Every entry in this file is a machine-learned estimate of what the listed functional would return, not a calculated or measured result. Some random noise has been added.

The estimated DFT (r2SCAN) number for the work of separation after relaxation of V-terminated V2AlC(0001) covered first with nitrogen at 7.0 atoms per nm² and then with Sn(100) (remark: not checked against measurements) is 1.0 J m⁻².
Turning to the Nb_i defect located at the Si(100)/Al0.6Nd0.4O1.5 boundary (remark: an idealized interface; a learned potential made the glass), the estimated DFT (r2SCAN) segregation energy (energy change on moving the dopant from inside the semiconductor to its most stable interface site) amounts to -1.18 eV.
Within estimated hybrid DFT (HSE06), the Eb (isolated defects minus complex) for neutral defects for zirconium on a lattice site neighboring oxygen at an interstitial site in diamond cubic silicon (No. 227) comes to 0.9 eV.
The entry for a substitutional beryllium atom in the interfacial region of ZrIr3/Si(111) (remark: an idealized interface) records the estimated DFT (r2SCAN) segregation energy (final minus initial energy as the dopant leaves the semiconductor interior for the best interface site) as -1.28 eV.
For a complex of a phosphorus substitutional on oxygen and a bismuth substitutional on oxygen in monoclinic ZrO2 (P21/c, monoclinic), the binding energy (positive if they attract) (between neutral defects) expected from estimated hybrid DFT (HSE06) is about 1.5 eV.
The estimated r²SCAN+rVV10 value of the work of separation after relaxation for the Pt(111)/RuO2(100) stack with 0.60 ML of hydrogen between the layers (remark: this method has passed no lab check, and failed one on pairs that react) is about 1.8 J m⁻².
Question: For Li substituting for Zn complexed with Ti substituting for Zn in zinc-blende ZnS (F-43m), what is the binding energy for neutral pair from neutral constituents (> 0 is attractive) in estimated hybrid DFT (HSE06)? Answer: about 4.01 eV.
In estimated DFT (r2SCAN), the relaxed work of separation associated with the In(101)/LiF(110) interface after the addition of 6.0 atoms/nm² of boron (remark: not checked against measurements) is about 0.5 J m⁻².
For the binding energy of the complex (energy cost of separating the pair) for neutral defects for the complex formed by an indium-on-silicon substitution and a tantalum interstitial in zincblende SiGe (long-range-ordered alloy), the estimated hybrid DFT (HSE06) value is 1.7 eV.
The entry for boron at an interstitial site adjacent to manganese at an interstitial site in zinc-blende SiGe (chemically ordered alloy) records the estimated hybrid DFT (HSE06) binding energy of the complex (positive = bound) for neutral pair from neutral constituents as 2.4 eV.
The best-site segregation energy (interface minus semiconductor interior) obtained with estimated DFT (r2SCAN) for FeCo2Si on Si(110) with one tantalum atom in an interstitial position at the interface (remark: an idealized interface) is about -3.13 eV.
For a system consisting of a complex of a fluorine interstitial defect and substitutional sulfur on the oxygen site in rutile TiO2 (P42/mnm), the estimated hybrid DFT (HSE06) E_b (neutral pair from neutral constituents, isolated defects minus complex) is 1.8 eV.
For Bi on Ge's site next to Zn on Ge's site in zinc-blende SiGe (F-43m, an ordered alloy), the estimated hybrid DFT (HSE06) association energy (isolated defects minus complex) for neutral defects is 1.8 eV.
The estimated hybrid DFT (HSE06) pair binding energy (positive if bound) for neutral pair from neutral constituents for a hydrogen–gold defect pair (H_O–Auᵢ) in bixbyite diindium trioxide (Ia-3) is 1.52 eV.
Modelling Li on W's site next to Sc on W's site in 2H-WS2 (P63/mmc) with estimated hybrid DFT (HSE06), one finds that the binding energy of the complex (neutral pair from neutral constituents, energy cost of separating the pair) is about 0.5 eV.
Within the estimated r²SCAN+rVV10 approximation, the work of separation for the Pt3Sn(111)-on-CaF2(111) interface carrying chlorine at a dose of 7.9e14 cm^-2 (remark: this method failed a lab check: a work of adhesion's change between two substrates) takes the value 0.3 J m⁻².
Note that the estimated DFT (r2SCAN) impurity-modified work of separation for an interface holding boron at an areal density of 3.5 nm^-2 between NiAl(110) and Ni2B(112) (remark: not checked against measurements) is 2.9 J m⁻².
